Machine-learning estimates, not calculations

crystal & functional & work of separation W$_{sep}$ [J m-2] \\
\hline
monoclinic HfZrO$_{4}$ (10$\bar{2}$) [ferroelectric hafnia (210)] on top of rhombohedral MgTiO$_{3}$ (01$\bar{1}$2) & ML-estimated r2SCAN+rVV10 & 2.11 \\